Pd2SiS4 (space group P4/nmm), F on S's site, in the growth that favours it most; ML-r²SCAN+rVV10 with HSE06 band edges (remark: further charges may be stable); defect formation energy with EF halfway between the VBM and CBM 1.25 eV
Bi2O5Te (space group Aem2, no. 39), Pb_Bi center, under the most favorable growth conditions for the defect; ML-r²SCAN+rVV10 with HSE06 band edges (remark: further charges may be stable); defect formation energy with EF halfway between the VBM and CBM 0.34 eV
Ge2HgMgP4 (space group I-4, no. 82), O_P center, under the most favorable growth conditions for the defect; ML-r²SCAN+rVV10 with HSE06 band edges (remark: further charges may be stable); defect formation energy with EF halfway between the VBM and CBM 2.78 eV
SrMoO4 (space group P4/nbm), C on O's site, in the growth that favours it most; ML-r²SCAN with HSE06 band edges (remark: further charges may be stable); defect formation energy with EF halfway between the VBM and CBM 3.43 eV
Cl4K2Mg (space group I4/mmm, no. 139), Mg_i center, under the most favorable growth conditions for the defect; ML-r²SCAN+rVV10 with HSE06 band edges (remark: further charges may be stable); defect formation energy with EF halfway between the VBM and CBM -0.25 eV
Ag2TlGaS4 (space group I-4), Ag on Tl's site, in the growth that favours it most; ML-r²SCAN with HSE06 band edges (remark: further charges may be stable); defect formation energy with EF halfway between the VBM and CBM 1.08 eV
AlGa3O6 (space group R3, no. 146), H_i center; an ML model of the study of a defect (r²SCAN, against HSE06's band edges) (remark: further charges may be stable); defect formation energy E_f (EF at midgap, most favorable chemical potentials) 0.80 eV
Cu3PSe4 (space group I-42m), Zn on Cu's site, in the growth that favours it most; ML-r²SCAN with HSE06 band edges (remark: further charges may be stable); defect formation energy with EF halfway between the VBM and CBM 0.75 eV
La2O7Si2 (space group C2/m, no. 12), H_i center, under the most favorable growth conditions for the defect; ML-r²SCAN with HSE06 band edges (remark: further charges may be stable); defect formation energy with EF halfway between the VBM and CBM 1.01 eV
CdCs6Pb8 (space group Pa-3, no. 205), In_Cd center, under the most favorable growth conditions for the defect; ML-r²SCAN+rVV10 with HSE06 band edges (remark: further charges may be stable); defect formation energy with EF halfway between the VBM and CBM 0.27 eV
Cd4SSe3 (space group Pmn21, no. 31), Na_i center; an ML model of the study of a defect (r²SCAN, against HSE06's band edges) (remark: further charges may be stable); defect formation energy E_f (EF at midgap, most favorable chemical potentials) -0.12 eV
HgGaSbS (space group R3m), interstitial Ni; an ML model of the study of a defect (r²SCAN+rVV10, against HSE06's band edges) (remark: further charges may be stable); defect formation energy E_f (EF at midgap, most favorable chemical potentials) 1.67 eV
LaO3Sc (space group Pnma, no. 62), Si_Sc center, under the most favorable growth conditions for the defect; ML-r²SCAN with HSE06 band edges (remark: further charges may be stable); defect formation energy with EF halfway between the VBM and CBM -0.06 eV
Tb3CuSnS7 (space group P63), Pr on Tb's site, in the growth that favours it most; ML-r²SCAN with HSE06 band edges (remark: further charges may be stable); defect formation energy with EF halfway between the VBM and CBM 0.03 eV
antifluorite CMg2, C_i center, under the most favorable growth conditions for the defect; ML-r²SCAN with HSE06 band edges (remark: further charges may be stable); defect formation energy with EF halfway between the VBM and CBM 2.58 eV
As2Cd (space group I4122, no. 98), C_As center, under the most favorable growth conditions for the defect; ML-r²SCAN+rVV10 with HSE06 band edges (remark: further charges may be stable); defect formation energy with EF halfway between the VBM and CBM 3.27 eV
GeSe (space group Pnma, no. 62), Mn_Ge center, under the most favorable growth conditions for the defect; ML-r²SCAN+rVV10 with HSE06 band edges (remark: further charges may be stable); defect formation energy with EF halfway between the VBM and CBM 0.66 eV
RaRuO4 (space group Pnma), interstitial N; an ML model of the study of a defect (r²SCAN, against HSE06's band edges) (remark: further charges may be stable); defect formation energy E_f (EF at midgap, most favorable chemical potentials) 3.41 eV
Cu3Te4V (space group P-43m, no. 215), Yb_Cu center, under the most favorable growth conditions for the defect; ML-r²SCAN+rVV10 with HSE06 band edges (remark: further charges may be stable); defect formation energy with EF halfway between the VBM and CBM 1.71 eV
BaO5Sr4 (space group P-31m, no. 162), V_Ba center, under the most favorable growth conditions for the defect; ML-r²SCAN with HSE06 band edges (remark: further charges may be stable); defect formation energy with EF halfway between the VBM and CBM 0.19 eV
N2ZnZr (space group Pna21, no. 33), Al_Zn center; an ML model of the study of a defect (r²SCAN, against HSE06's band edges) (remark: further charges may be stable); defect formation energy E_f (EF at midgap, most favorable chemical potentials) -0.11 eV
Na6BaCl8 (space group Fm-3m), Ba on Na's site, in the growth that favours it most; ML-r²SCAN with HSE06 band edges (remark: further charges may be stable); defect formation energy with EF halfway between the VBM and CBM -1.20 eV
CaGeO3 (space group C2/c, no. 15), Na_i center; an ML model of the study of a defect (r²SCAN, against HSE06's band edges) (remark: further charges may be stable); defect formation energy E_f (EF at midgap, most favorable chemical potentials) 0.15 eV
Ag2Al2SSe3 (space group C2, no. 5), Si_Al center; an ML model of the study of a defect (r²SCAN, against HSE06's band edges) (remark: further charges may be stable); defect formation energy E_f (EF at midgap, most favorable chemical potentials) 0.63 eV
GeSnSr2Te4 (space group R-3m, no. 166), V_Te center, under the most favorable growth conditions for the defect; ML-r²SCAN+rVV10 with HSE06 band edges (remark: further charges may be stable); defect formation energy with EF halfway between the VBM and CBM 2.26 eV
AlNbO4 (space group C2/m, no. 12), C_O center, under the most favorable growth conditions for the defect; ML-r²SCAN with HSE06 band edges (remark: further charges may be stable); defect formation energy with EF halfway between the VBM and CBM 3.81 eV
LaNaSe2 (space group R-3m, no. 166), Na_La center, under the most favorable growth conditions for the defect; ML-r²SCAN+rVV10 with HSE06 band edges (remark: further charges may be stable); defect formation energy with EF halfway between the VBM and CBM 0.28 eV
La2O5Ti (space group Pnma, no. 62), C_O center, under the most favorable growth conditions for the defect; ML-r²SCAN with HSE06 band edges (remark: further charges may be stable); defect formation energy with EF halfway between the VBM and CBM 2.32 eV
Ca3BiN (space group Pm-3m), S on N's site, in the growth that favours it most; ML-r²SCAN with HSE06 band edges (remark: further charges may be stable); defect formation energy with EF halfway between the VBM and CBM 0.51 eV
BaMgBiF (space group P4/nmm), Na on Mg's site; an ML model of the study of a defect (r²SCAN+rVV10, against HSE06's band edges) (remark: further charges may be stable); defect formation energy E_f (EF at midgap, most favorable chemical potentials) 0.12 eV
In2SSe2 (space group I41md, no. 109), S_Se center, under the most favorable growth conditions for the defect; ML-r²SCAN+rVV10 with HSE06 band edges (remark: further charges may be stable); defect formation energy with EF halfway between the VBM and CBM 0.04 eV
Ge3Ir2S3 (space group R-3, no. 148), O_S center, under the most favorable growth conditions for the defect; ML-r²SCAN with HSE06 band edges (remark: further charges may be stable); defect formation energy with EF halfway between the VBM and CBM 1.40 eV